# Properties predicted by machine learning (not calculations)

- hexagonal NbSe2 (0001) deposited on tetragonal AlGaAs2 (100) [zincblende (110)]: ML-r2SCAN+rVV10 with HSE06 band edges (remark: this method failed a lab check) Schottky barrier height for electrons 1.2 eV
- gallium(III) phosphide in #186, Ga-site Pd, in the growth limit that most favours this defect: ML-r2SCAN with HSE06 band edges (remark: further charges may be stable) formation energy for EF in the middle of the band gap 1.9 eV
- trigonal ZrS2 (0001) deposited on cubic ScN (100): ML-r2SCAN+rVV10 with HSE06 band edges hole barrier from the film into the substrate -1.1 eV
- Sc3NbN4 in I4/mmm: ML-GGA-PBEsol formation energy from the elements -1.9 eV atom⁻¹
- ordered CoNi5GeTe1.5S0.5 in #25: ML-HSE predicted electronic band gap 0.0 eV
- cubic Y2O3 (110) deposited on cubic KZnF3 (100), coincidence cell 2: ML-r2SCAN+rVV10 with HSE06 band edges hole barrier from the film into the substrate 1.3 eV
- Ta2Si on top of GaP (100): ML-r²SCAN interfacial energy γ 1.2 J/m²
- Ga2TaO5 in #167: ML-r²SCAN CBM effective mass 1.5 m₀
- Zr3Sn2O10(111) surface in #15, from the bulk band edges: ML-r²SCAN valence band maximum below the vacuum level 7.4 eV
- EuPdSi2(001) surface in #11: ML-r²SCAN specific surface energy 1.3 J/m²
- film of orthorhombic PbO (100) on orthorhombic Cu2CdGeS4 (010): ML-r2SCAN+rVV10 (remark: this method failed a lab check) work of separation per unit area 0.3 J/m²
- a-P0.9B0.1O2.4/4H-SiC heterojunction: ML-r2SCAN with hybrid band edges (remark: a learned potential made the glass; this method failed a lab check) electron barrier from the semiconductor into the insulator 4.7 eV
- silver bismuth selenide in #166, H in an interstitial position: ML-HSE (remark: further charges may be stable) ε(1+/0) − Ev 0.7 eV
- CuGaGeN3(201) surface in #4: ML-r²SCAN specific surface energy 1.5 J/m²
- La2Se2S in #166: ML-r2SCAN+rVV10 Tr(κL)/3 of the isotopically pure material at 300 K (BTE, r2SCAN functional) 3.0 W m⁻¹ K⁻¹
- Sr6AgIn3 in #146: ML-r²SCAN modulus of elasticity in shear 10 GPa
- Zn11Fe2O14(001) surface in #10: ML-r2SCAN+U specific surface energy 0.7 J/m²
- ordered Sr2.5Ba0.5I2O9 in #7: ML-HSE predicted electronic band gap 3.7 eV
- Rh2P on top of H-terminated diamond (110): ML-r²SCAN interfacial energy γ 0.6 J/m²
- aluminium sulfide(10-11) surface in #167: ML-r2SCAN+rVV10 valence band maximum below the vacuum level 6.9 eV
- Ba2NpMoO6 in #12: ML-r2SCAN+U CBM effective mass 4 m₀
- amorphous Si49Se39Te12: ML-r2SCAN with HSE06's shift (remark: a learned potential made the glass; this method failed a lab check) predicted optical band gap Eg from the Tauc plot 1.8 eV
- Ge2Nb3Te5(100) surface in #221: ML-RPBE RPBE adsorption energy of COOH -0.3 eV
- amorphous Ca68W21Si11 oxide: ML-r2SCAN+rVV10 (remark: a learned potential made the glass) Young modulus 64 GPa
- 1L-BiOI/Ag (100): ML-r2SCAN+rVV10 with HSE06 band edges (remark: this method failed a lab check) Schottky barrier height for electrons -0.6 eV
- YTmSbAsO8 in #119, N in an interstitial position: an ML model of the study of a defect (r2SCAN, against HSE06's band edges) (remark: further charges may be stable) defect formation enthalpy at mid-gap EF under the growth conditions most favourable to the defect 5.5 eV
- Hf7Mg3Te2O22 in Pna21: ML-HSE predicted electronic band gap 3.7 eV
- PbZrO3/PbHf0.5Ge0.5O3 on Sr0.5Ca0.5GeO3(001): an ML model of a dielectric-dependent hybrid with spin–orbit coupling (remark: this method failed a lab check) electron barrier from the first layer into the second layer -0.1 eV
- MgNi2Bi12 in C2/c, (20-1) surface: ML-r²SCAN specific surface energy 0.3 J/m²
- NaGaF4 in #63: ML-r²SCAN ε(0) 6.4
- Mg3Sb deposited on a-Al2O3: ML-r²SCAN (remark: a learned potential made the glass) work of separation W_sep without relaxation 1.7 J/m²
- In in I4/mmm, dilute Au solute: ML-r²SCAN enthalpy of solution from the pure element 0.0 eV